Estimates for ideal, clean interfaces

{"formula": "rhombohedral ZnPtF6(01-12) grown on foordite tin niobate (100)", "xc": "ML-predicted r2SCAN+rVV10", "W_sep [J/m^2]": 0.36}
{"formula": "P4/mmm FePt(100) on I-42d CuGaSe2(110)", "xc": "ML-predicted r2SCAN+rVV10", "remark": "this method failed a lab check: work of separation", "W_sep [J/m^2]": 1.72}